Estimated by a model fitted to DFT

formula  space group  case  functional  remark  result
Al2O3  R-3c  Mo migration by the interstitial mechanism, corundum, charge +4  estimated DFT (r2SCAN)  -  migration barrier 4.03 eV
wurtzite GaN  P63mc  Re on Ga's site next to Zr on Ga's site  estimated hybrid DFT (HSE06)  -  pairing energy (Fermi energy at the conduction band edge, energy released on pairing) 0.76 eV
wurtzite AlN  P63mc  Hf on Al's site next to interstitial Na  estimated hybrid DFT (HSE06)  -  pairing energy (Hf_Al′ + Na_i^{•} -> (Hf_Al–Na_i)^{×}, energy released on pairing) 1.3 eV
tetragonal TiSrO3  -  complex of a Zn-for-Sr substitution and a vacancy on the Ti sublattice  estimated hybrid DFT (HSE06)  shallow levels aren't counted  transition level ε(0/4−) measured from the VBM 1.25 eV
ordered zinc-blende Si0.5Ge0.5  #216  Re_i migration, charge state +3  estimated DFT (r2SCAN)  -  migration barrier 1.55 eV
ferroelectric orthorhombic HfO2  -  complex of a Be-for-Hf substitution and a F-for-O substitution  ML-hybrid DFT (HSE06)  -  pairing energy (Fermi energy at mid-gap, energy released on pairing) 1.09 eV
monoclinic ZrO2  -  complex of a Ta-for-Zr substitution and a Zr interstitial  surrogate hybrid DFT (HSE06)  shallow levels aren't counted  transition level ε(3+/2+) measured from the VBM 3.82 eV
α-quartz GeO2  -  complex of a Sc-for-Ge substitution and an Y-for-Ge substitution  ML-estimated hybrid DFT (HSE06)  shallow levels aren't counted  transition level ε(1+/0) measured from the VBM 1.62 eV
C  #227  complex of Cu at a substitutional site and a C interstitial  ML-predicted hybrid DFT (HSE06)  shallow levels aren't counted  transition level ε(1+/0) measured down from the CBM 3.11 eV
4H-SiC  -  complex of a F-for-C substitution and Mn at an interstitial site  ML-estimated hybrid DFT (HSE06)  -  pairing energy (Fermi energy at mid-gap, energy released on pairing) 1.26 eV
ZnO  -  complex of a Sc-for-Zn substitution and F at an interstitial site  surrogate hybrid DFT (HSE06)  shallow levels aren't counted  transition level ε(1+/0) measured down from the CBM 2.44 eV
GaAs  -  complex of Ni at an interstitial site and vanadium at an interstitial site  ML-predicted hybrid DFT (HSE06)  shallow levels aren't counted  transition level ε(1+/0) measured from the VBM 1.09 eV